Estimated by a model fitted to DFT

{"formula": "C2/m CuAl(001) deposited on Pm-3m VRh3(100)", "xc": "ML-r²SCAN+rVV10", "work of separation [J/m²]": 4.24}